# A fitted model's guesses for possibly hypothetical materials (not calculations)

[ML-r²SCAN+rVV10] ZrMo2 (111) with a Nb2Se (100) overlayer (remark: this method failed a lab check): work of separation = 3.21 J/m2